Output of a DFT surrogate (not first-principles results):

| compound | method | remark | static relative permittivity |
|---|---|---|---|
| amorphous (In2O3)0.449(BaO)0.391(SrO)0.159 | ML-r²SCAN | a learned potential made the glass | 14.8 |
| amorphous (Al2O3)0.521(La2O3)0.145(HfO2)0.291(Nb2O5)0.043 | ML-r²SCAN | a learned potential made the glass | 14.2 |
| amorphous (Y2O3)0.399(HfO2)0.336(SrO)0.266 | ML-r²SCAN | a learned potential made the glass | 17.5 |
| amorphous Cu60Hf25Te8Zr7 oxide | ML-r²SCAN | a learned potential made the glass | 16.5 |
| amorphous Si0.85B0.15O0.903N0.681 | ML-r²SCAN | a learned potential made the glass | 5.42 |
| amorphous (ZrO2)0.777(Bi2O3)0.143(TiO2)0.08 | ML-r²SCAN | a learned potential made the glass | 25.3 |
| amorphous Ta78Ni8N10O4 (at.%, mass density 2.283 g cm⁻³) | ML-r²SCAN | a learned potential made the glass | 18.3 |
| amorphous Au18P35Se20S27 (at.%) | ML-r²SCAN | a learned potential made the glass | 13.3 |